Estimates, from a fitted model

Columns: ML-estimated Debye temperature [K]; ML-estimated formation energy [eV/at.]; ML-estimated Vickers hardness [gigapascals]; ML-estimated average volume per atom [Å³]
Mn₂O₆P₃Ru₃Y₃: 350 -2.19 8.7 13.9
CaSi₃Pd [No. 107]: 380 -0.53 6.2 17.7
CaGeIr: 260 -0.69 6.2 19.3
Sr₂₁Mg₄Sb₁₈: 220 -1.09 2.42 34
MnAgF3: 290 -2.23 1.54 13.4
LaAgPb: 210 -0.52 1.79 27
Ba3Fe0.95Co0.05Ir2O8.5: 300 -2.06 7.4 13.8
HfN0.96C0.24: 480 -1.77 27.6 11.7
ScCo₂Si: 510 -0.68 10.8 13.0
RbScSe₂ [No. 160]: 250 -1.82 1.85 27
Tc₇Al₃: 460 -0.34 6.8 14.2
Tb3Co7Ga4: 320 -0.44 6.6 15.6
HoMoB₄ [No. 55]: 730 -0.70 22.5 10.5
Co₂NiGe: 370 -0.21 3.42 11.4
FeGe₃Sm: 310 -0.50 3.63 18.0
Ge3La: 290 -0.58 2.19 22